Machine-learning estimates, not calculations

Calculations on NbIr$_3$(110) (Pm-3m) grown on LaCuO$_3$(11-20) (R-3c) with surrogate r²SCAN+rVV10 yield a work of separation of 4.23 J/m².
With surrogate r²SCAN+rVV10, we obtain for Pm-3m PrHg(111) on I4/mmm Pa(101) a work of separation of 2.43 J/m².
With surrogate r²SCAN+rVV10, we obtain for TaB$_2$(10-11) (P6/mmm) grown on SnS$_2$(0001) (P-3m1) (remark: this method failed a lab check: work of separation) a work of separation of 0.75 J/m².
Calculations on YCu$_5$(10-10) (P6/mmm) grown on ZnO(11-20) (P6$_3$mc) with surrogate r²SCAN+rVV10 (remark: this method failed a lab check: work of separation) yield a work of separation of 2.41 J/m².
Calculations on YMg(100) (Pm-3m) grown on Ni$_3$Si(110) (Pm-3m) with surrogate r²SCAN+rVV10 yield a work of separation of 3.97 J/m².
With surrogate r²SCAN+rVV10, we obtain for AuSn(10-11) (P6$_3$/mmc) grown on TiRe(100) (Pm-3m) a work of separation of 3.71 J/m².
With surrogate r²SCAN+rVV10, we obtain for NbP(103) (I4$_1$md) grown on ZrB$_{12}$(110) (Fm-3m) a work of separation of 2.7 J/m².
Calculations on YFeO$_3$(001) (Pnma) grown on GaP(110) (F-43m) with surrogate r²SCAN+rVV10 yield a work of separation of 1.67 J/m².
With surrogate r²SCAN+rVV10, we obtain for Cr$_5$B$_3$(001) (I4/mcm) grown on La$_2$TiO$_5$(100) (Pnma) (remark: this method failed a lab check: work of separation) a work of separation of 2.32 J/m².
With surrogate r²SCAN+rVV10, we obtain for V(110) (Im-3m) grown on La(100) (Fm-3m) a work of separation of 2.82 J/m².
With surrogate r²SCAN+rVV10, we obtain for Ta$_2$C(10-10) (P-3m1) grown on TiB$_2$(0001) (P6/mmm) a work of separation of 6.29 J/m².
Calculations on Fm-3m Cu(100) on R-3m Sb(0001) with surrogate r²SCAN+rVV10 yield a work of separation of 1.38 J/m².
With surrogate r²SCAN+rVV10, we obtain for P63/mmc WB2(0001) on Pm-3m NbIr3(110) a work of separation of 5.89 J/m².
Calculations on Ti$_3$Al(0001) (P6$_3$/mmc) grown on Bi$_2$GeTe$_4$(0001) (R-3m) with surrogate r²SCAN+rVV10 (remark: this method failed a lab check: work of separation) yield a work of separation of 1.58 J/m².
Calculations on NbIr$_3$(100) (Pm-3m) grown on HfB$_2$(11-20) (P6/mmm) with surrogate r²SCAN+rVV10 yield a work of separation of 5.11 J/m².
Calculations on P21/c TaON(100) on Fm-3m Xe(111) with surrogate r²SCAN+rVV10 yield a work of separation of 0.25 J/m².
With surrogate r²SCAN+rVV10, we obtain for PdGe(011) (Pnma) grown on Ti$_2$GaN(0001) (P6$_3$/mmc) a work of separation of 3.64 J/m².
With surrogate r²SCAN+rVV10, we obtain for Pm-3m HfIr3(111) on Fm-3m Pt(111) a work of separation of 5.4 J/m².
With surrogate r²SCAN+rVV10, we obtain for Ir(111) (Fm-3m) grown on Ni$_3$C(10-14) (R-3c) a work of separation of 4.41 J/m².
With surrogate r²SCAN+rVV10, we obtain for Cmc21 Cs2S3(110) on Cmcm AgCuS(100) a work of separation of 0.47 J/m².
With surrogate r²SCAN+rVV10, we obtain for LuRh$_2$(110) (Fd-3m) grown on Ta$_6$S(10-1) (C2/c) a work of separation of 4.55 J/m².
Calculations on the Rh(001)–NiSi$_2$(110) interface with surrogate r²SCAN+rVV10 (remark: this method has passed no lab check, and failed one on pairs that react) yield a work of separation of 4.71 J/m².
Calculations on F-43m BeTe(110) on Fm-3m CaF2(110) with surrogate r²SCAN+rVV10 yield a work of separation of 1.04 J/m².
With surrogate r²SCAN+rVV10, we obtain for P63/mcm Hf5Ge3(10-10) on Fm-3m Ca(100) a work of separation of 1.88 J/m².